# Surrogate-model predictions for possibly hypothetical materials (not calculations)

NaCuThS$_{3}$ (sodium copper thorium sulfide) in Cmm2, orthorhombic was studied in ML-r2SCAN, where its hole effective mass equals 2.00 m_0.

Bi$_{2}$ErIO$_{4}$ in P4/mmm, tetragonal was studied in ML-r2SCAN, where its hole effective mass equals 0.73 m_0.